Surrogate-model predictions

Formula & Functional & Remark & Work of separation [J/m²] \\
\hline
Fm-3m Ag(111) on Fm-3m CsF(100) & surrogate r2SCAN+rVV10 & this method failed a lab check: work of separation & 0.3 \\
MoC(10−11)/Cd(0001) interface & surrogate r2SCAN+rVV10 & this method has passed no lab check, and failed one on pairs that react & 2 \\
monoclinic Ni3Sn4(001) covered by trigonal HfTe2(0001) & surrogate r2SCAN+rVV10 & - & 0.6 \\
hexagonal Ru(10-11) covered by TiSi2(001) (Cmcm) & surrogate r2SCAN+rVV10 & - & 4.81 \\
cubic Bi2Sn2O7(110) covered by orthorhombic Ca2Si(011) & surrogate r2SCAN+rVV10 & - & 1.87 \\
hexagonal Hf2S(10-10) covered by fcc Cu(111) & surrogate r2SCAN+rVV10 & - & 2.46 \\
I4/m Ti5Se4(100) on P63/mmc NiAs(10-10) & surrogate r2SCAN+rVV10 & - & 1.34 \\
Fe(110) on MoO2(010) (tugarinovite structure) & surrogate r2SCAN+rVV10 & this method has passed no lab check, and failed one on pairs that react & 2.37 \\